{"formula": "SnO(001) (litharge type) with a Rh(001) overlayer", "xc": "ML-r2SCAN+rVV10", "remark": "this method failed a lab check", "work of separation W_sep [J/m²]": 2.54}
{"formula": "PtHf5Sn6S24", "sg": "No. 162", "case": "interstitial sulfur diffusion, path: the easiest", "xc": "ML-HSE06 on a learned potential's paths", "migration barrier [eV]": 1.06}
{"formula": "CrMnAl24", "sg": "No. 12", "xc": "ML-DFT-HSE06", "predicted band gap [eV]": 0.00}
{"formula": "ZrCuZn", "sg": "No. 71", "xc": "ML-DFT-r2SCAN", "shear modulus μ [GPa]": 57}
{"formula": "LiTlS", "sg": "P4/nmm", "xc": "ML-DFT-r2SCAN", "hole eff. mass [m0]": 0.56}
{"formula": "Na4YSb3Se8", "sg": "No. 166", "case": "(10-17) surface, from the bulk band edges", "xc": "ML-DFT-HSE06", "ionization potential (IP) [eV]": 4.71}
{"formula": "Ir(100)–ML PdS2 interface", "xc": "ML-r2SCAN+rVV10", "unrelaxed work of separation W_sep [J/m²]": 2.69}
{"formula": "Al4GeC4", "sg": "No. 186", "case": "rhodium interstitial (Rh_i)", "xc": "an ML model of the study of a defect (r2SCAN, against HSE06's band edges)", "remark": "further charges may be stable", "defect formation energy (DFE) with E_F at the center of the band gap, under defect-favoring growth conditions [eV]": 5.02}